Surrogate-model predictions

Formula; Theory; Remark; Ideal work of separation [J/m^2]
body-centered cubic Nb(110) on a rhombohedral NaRhO2(0001) substrate; ML-predicted r2SCAN+rVV10; this method failed a lab check: work of separation; 0.7
cubic Laves phase MgCu2(111) on an anti-ThCr2Si2-type La2BiO2(101) substrate; ML-predicted r2SCAN+rVV10; -; 1.5
cubic NaBr(100) on a chalcopyrite CuInTe2(001) substrate; ML-predicted r2SCAN+rVV10; -; 0.1
NaCl-type TbTe(100) on a CsCl-type PrMg(100) substrate; ML-predicted r2SCAN+rVV10; -; 1.3